Machine-learning estimates, not calculations

Calculations on the tin-copper pair (Sn_Hf–Cu_Hf) in monoclinic hafnia with estimated HSE06 hybrid DFT yield a binding energy (Cu_Hf× + Sn_Hf× → (Cu_Hf-Sn_Hf)×, positive = bound) of 0.22 eV.
With surrogate HSE06 hybrid DFT, we obtain for the hydrogen-chromium pair (H_i–Cr_i) in corundum (aluminum oxide) a binding energy (Fermi level at the valence band maximum, positive = bound) of -0.97 eV.
Calculations on La on Ti's site next to W on Ti's site in rutile TiO2 [P42/mnm] with estimated HSE06 hybrid DFT yield a binding energy (La_Ti′ + W_Ti•• → (La_Ti-W_Ti)•, positive = bound) of 0.2 eV.
Calculations on Cl on O's site next to In on Zr's site in monoclinic ZrO2 [P21/c] with ML-HSE06 hybrid DFT yield a binding energy (Cl_O••• + In_Zr′ → (Cl_O-In_Zr)••, positive = bound) of 1.27 eV.
Calculations on the oxygen-nitrogen pair (O_i–N_i) in α-quartz silicon dioxide with ML-HSE06 hybrid DFT (remark: shallow levels aren't counted) yield a (-1/0) thermodynamic transition level above the valence band edge of 4.05 eV.
Calculations on Ca migration by the vacancy mechanism in BAs [F-43m] (zinc-blende, on B's site, paired with a vacancy of B, charge -4) with ML-estimated r2SCAN meta-GGA yield a migration barrier of 3.78 eV.
With estimated HSE06 hybrid DFT, we obtain for the sodium-lanthanum pair (Na_Zr–La_Hf) in ordered Hf0.5Zr0.5O2 [#7] (ordered alloy phase) a binding energy (neutral defects, positive = bound) of 0.92 eV.
With surrogate HSE06 hybrid DFT, we obtain for the cobalt-carbon pair (Co_i–C_i) in bixbyite indium(III) oxide (remark: shallow levels aren't counted) a (+2/+3) thermodynamic transition level above the valence band edge of 1.7 eV.
With ML-predicted r2SCAN meta-GGA, we obtain for I migration by the vacancy mechanism in Y3Al5O12 [Ia-3d] (garnet, on O's site, paired with a vacancy of O, charge +1) a migration barrier of 3.64 eV.
With estimated HSE06 hybrid DFT, we obtain for the beryllium-vacancy pair (Be_i–V_Ga) in GaN (gallium(III) nitride) (remark: shallow levels aren't counted) a (0/+1) thermodynamic transition level above the valence band edge of 0.61 eV.
Calculations on the bromine-boron pair (Br_Si–B_Si) in 4H-silicon carbide [#186] with ML-predicted HSE06 hybrid DFT (remark: shallow levels aren't counted) yield a (0/+1) thermodynamic transition level above the valence band edge of 1.51 eV.
With estimated HSE06 hybrid DFT, we obtain for Mg on In's site next to interstitial C in zinc-blende InP [F-43m] a binding energy (Mg_In′ + C_i• → (Mg_In-C_i)×, positive = bound) of 0.82 eV.
With ML-HSE06 hybrid DFT, we obtain for the silicon-chlorine pair (Si_Ge–Cl_Ge) in Ge (germanium) a binding energy (Cl_Ge•• + Si_Ge× → (Cl_Ge-Si_Ge)••, positive = bound) of 0.13 eV.
With estimated HSE06 hybrid DFT, we obtain for the scandium-nitrogen pair (Sc_Ge–N_O) in rutile germania [#136] a binding energy (neutral defects, positive = bound) of 0.36 eV.
With ML-HSE06 hybrid DFT, we obtain for As migration by the vacancy mechanism in HfSiO4 [I41/amd] (zircon-type, on O's site, paired with a vacancy of O, charge -1) a migration barrier of 4.06 eV.
With surrogate HSE06 hybrid DFT, we obtain for the copper-silver pair (Cu_i–Ag_W) in 2H-tungsten disulphide (remark: shallow levels aren't counted) a (-2/-1) thermodynamic transition level above the valence band edge of 1 eV.
Calculations on the nickel-gallium pair (Ni_i–Ga_C) in diamond (carbon) with surrogate HSE06 hybrid DFT yield a binding energy (Ga_C′ + Ni_i• → (Ga_C-Ni_i)×, positive = bound) of 1.86 eV.
Calculations on Li on Zn's site next to interstitial Na in wurtzite ZnO [P63mc] with ML-HSE06 hybrid DFT yield a binding energy (neutral defects, positive = bound) of 3.22 eV.
With ML-predicted HSE06 hybrid DFT, we obtain for the vacancy-lithium pair (V_Al–Li_Al) in AlN (aluminum nitride) a binding energy (Li_Al′ + V_Al× → (Li_Al-V_Al)′, positive = bound) of 0.69 eV.
With ML-r2SCAN meta-GGA, we obtain for vacancy-assisted diffusion of substitutional germanium on nickel sites in fluorite-type nickel disilicide [#225] a migration barrier of 3.2 eV.
With ML-HSE06 hybrid DFT, we obtain for the hydrogen-beryllium pair (H_i–Be_Ga) in GaP (gallium(III) phosphide) a binding energy (neutral defects, positive = bound) of 2.65 eV.
With ML-predicted HSE06 hybrid DFT, we obtain for the magnesium-carbon pair (Mg_Si–C_N) in beta-silicon nitride (remark: shallow levels aren't counted) a (+1/+2) thermodynamic transition level above the valence band edge of 0.76 eV.
Calculations on the phosphorus-lithium pair (P_N–Li_B) in cubic boron nitride with ML-estimated HSE06 hybrid DFT (remark: shallow levels aren't counted) yield a (-1/0) thermodynamic transition level above the valence band edge of 2.33 eV.
With ML-HSE06 hybrid DFT, we obtain for the zinc-tin pair (Zn_Ti–Sn_Sr) in tetragonal STO [#140] a binding energy (neutral defects, positive = bound) of 4.07 eV.
Calculations on the vacancy-sulfur pair (V_La–S_O) in rhombohedral LAO [#167] with ML-predicted HSE06 hybrid DFT yield a binding energy (S_O× + V_La′′′ → (S_O-V_La)′′′, positive = bound) of 0.73 eV.
Calculations on the manganese-silicon pair (Mn_i–Si_Cd) in CdTe (cadmium telluride) with ML-estimated HSE06 hybrid DFT (remark: shallow levels aren't counted) yield a (+2/+3) thermodynamic transition level above the valence band edge of 0.64 eV.
Calculations on vacancy-assisted diffusion of substitutional boron on silicon sites in Si (silicon) (singly positive) with ML-predicted r2SCAN meta-GGA yield a migration barrier of 2.13 eV.
With ML-HSE06 hybrid DFT, we obtain for the tellurium-aluminum pair (Te_O–Al_La) in hexagonal lanthana [#164] (remark: shallow levels aren't counted) a (+6/+8) thermodynamic transition level above the valence band edge of 0.3 eV.
With surrogate HSE06 hybrid DFT, we obtain for In on Sn's site next to Y on Sn's site in rutile SnO2 [P42/mnm] a binding energy (neutral defects, positive = bound) of 0.72 eV.
With ML-r2SCAN meta-GGA, we obtain for vacancy-assisted diffusion of substitutional phosphorus on gallium sites in GaAs (gallium(III) arsenide) (singly negative) a migration barrier of 2.69 eV.
Calculations on tungsten interstitial migration in wurtzite beryllia [#186] (singly positive) with ML-r2SCAN meta-GGA yield a migration barrier of 2.04 eV.
With surrogate r2SCAN meta-GGA, we obtain for vacancy-assisted diffusion of substitutional barium on cobalt sites in fluorite-type cobalt disilicide [#225] a migration barrier of 2.96 eV.